Machine-learning estimates, not calculations

Si2N2O (Cmc21), vacant Si site adjacent to a single O interstitial
functional: ML-HSE06
remark: shallow levels aren't counted
ε(-4/-5) above the valence band maximum: 4.64 eV

monoclinic HfO2 (P21/c), first-neighbour pair formed by a single P atom replacing Hf and substitutional W on the Hf site
functional: estimated HSE06
remark: shallow levels aren't counted
+3/+2 ionization level above the VBM: 2.87 eV

crystalline InGaZnO4, with Ga and Zn ordered in rows, F_i interstitial beside titanium substituting for zinc
functional: ML-HSE06
remark: shallow levels aren't counted
+2/+1 level relative to the VBM: 0.16 eV

silicon, interstitial Be next to interstitial O
functional: ML-predicted HSE06
remark: shallow levels aren't counted
position of the +2/0 level above the VBM: 0.46 eV

beta-Si3N4, Fe on the Si site next to Hf at a Si site
functional: estimated HSE06
remark: shallow levels aren't counted
thermodynamic -1/-2 level above the valence band: 3.73 eV

theta-Al2O3 (C2/m), extra C atom between lattice sites in the first coordination shell of Mn substituting for Al
functional: ML-HSE06
remark: shallow levels aren't counted
E(+3/+2) − E_VBM: 0.53 eV

Hf0.5Zr0.5O2 in hafnia's polar orthorhombic form, with Hf and Zr in alternate (001) planes, F on O's site next to Mg on Zr's site
functional: estimated HSE06
remark: shallow levels aren't counted
location of ε(-1/-3) above the valence band edge: 5.56 eV

wurtzite GaN, I on the N site paired with a Ni_i interstitial
functional: ML-HSE06
remark: shallow levels aren't counted
position of the +2/0 level above the VBM: 2.86 eV

rhombohedral LaAlO3 (R-3c), complex of Ca occupying one Al site and the P_O substitutional defect at nearest-neighbour separation
functional: ML-HSE06
remark: shallow levels aren't counted
transition level above valence band (+4/+2): 1.73 eV

hexagonal La2O3, nearest-neighbour pair of the Hf-on-La substitution and W occupying one La site
functional: surrogate HSE06
remark: shallow levels aren't counted
+4/+3 thermodynamic level (from VBM): 2.75 eV

wurtzite AlN, As on N's site next to Ca on Al's site
functional: ML-predicted HSE06
remark: shallow levels aren't counted
position of the +4/+3 level above the VBM: 0.5 eV

rutile GeO2 (P42/mnm), Zr at a site normally held by Ge as a nearest neighbour of La substituting for Ge
functional: ML-HSE06
remark: shallow levels aren't counted
location of ε(0/-1) above the valence band edge: 0.92 eV

rutile TiO2 (P42/mnm), interstitial Cl atom as a nearest neighbour of Te occupying one O site
functional: ML-estimated HSE06
remark: shallow levels aren't counted
+3/+1 ionization level above the VBM: 1.41 eV

α-quartz SiO2 (P3221), nearest-neighbour configuration of a single Si vacancy and a single Y atom replacing Si
functional: ML-HSE06
remark: shallow levels aren't counted
energy of the -3/-5 transition above the valence band top: 6.34 eV

zinc-blende GaSb (F-43m), nearest-neighbor pair of a Li interstitial and a W atom occupying a Ga site
functional: surrogate HSE06
remark: shallow levels aren't counted
energy of the +1/0 transition above the valence band top: 0.41 eV

monoclinic ZrO2 (P21/c), Ca occupying one Zr site in the first coordination shell of a single Co interstitial
functional: ML-estimated HSE06
remark: shallow levels aren't counted
thermodynamic -1/-2 level above the valence band: 4.35 eV

C (Fd-3m), Cu at a site normally held by C and interstitial Cr side by side
functional: estimated HSE06
remark: shallow levels aren't counted
+2/+1 charge-state transition energy above the VBM: 0.02 eV

wurtzite BeO (P63mc), Te_O-Cl_i complex
functional: ML-HSE06
remark: shallow levels aren't counted
ε(+3/+2) − E_V: 1.03 eV

zinc-blende ZnSe, substitutional Te on the Se sublattice beside Ba replacing a Zn atom
functional: ML-estimated HSE06
remark: shallow levels aren't counted
ε(+2/0) referenced to the valence band edge: 0.19 eV

zircon, ZrSiO4, Al on Si's site next to interstitial C
functional: surrogate HSE06
remark: shallow levels aren't counted
location of ε(+1/0) above the valence band edge: 3.25 eV

cuprite Cu2O, C_O-Mg_Cu pair
functional: ML-HSE06
remark: shallow levels aren't counted
location of ε(+1/0) above the valence band edge: 0.18 eV

4H-SiC, Mg substituting for Si adjacent to a single Co atom replacing C
functional: ML-predicted HSE06
remark: shallow levels aren't counted
-1/-2 ionization level above the VBM: 2.53 eV

bulk 2H-MoS2, lanthanum in place of one molybdenum atom paired with a V_Mo vacancy
functional: ML-HSE06
remark: shallow levels aren't counted
transition level above valence band (+1/0): 0.12 eV

bulk hexagonal BN, interstitial Cr beside Hf in place of one B atom
functional: ML-HSE06
remark: shallow levels aren't counted
ε(+1/0) − E_V: 3.67 eV

monoclinic Ga2O3, F on O's site next to interstitial N
functional: ML-HSE06
remark: shallow levels aren't counted
transition level above valence band (+2/+1): 1.87 eV

2H-WS2, P substituting for W beside substitutional Be on the W sublattice
functional: ML-predicted HSE06
remark: shallow levels aren't counted
energy of the -1/-2 transition above the valence band top: 0.76 eV

cubic CeO2, N in place of one O atom paired with Si substituting for Ce
functional: surrogate HSE06
remark: shallow levels aren't counted
(+4/+3) level measured from the valence band maximum: 1.56 eV

rutile SnO2, complex of the C interstitial and Y on the Sn sublattice at nearest-neighbour separation
functional: ML-predicted HSE06
remark: shallow levels aren't counted
ε(+3/+1) referenced to the valence band edge: 2.36 eV

bixbyite Y2O3, single Si atom replacing Y adjacent to Zn occupying one Y site
functional: estimated HSE06
remark: shallow levels aren't counted
ε(0/-2) referenced to the valence band edge: 4.84 eV

zinc-blende SiGe (F-43m), Al on Si's site next to F on Si's site, an ordered alloy
functional: ML-HSE06
remark: shallow levels aren't counted
transition level above valence band (+1/0): 0.41 eV

zinc-blende GaP, Cl substituting for P and an extra K atom between lattice sites on neighbouring sites
functional: ML-estimated HSE06
remark: shallow levels aren't counted
transition level above valence band (+2/+1): 1.08 eV

litharge-type SnO, substitutional S on the O site adjacent to Na at a site normally held by Sn
functional: ML-predicted HSE06
remark: shallow levels aren't counted
+1/0 charge-state transition energy above the VBM: 0.31 eV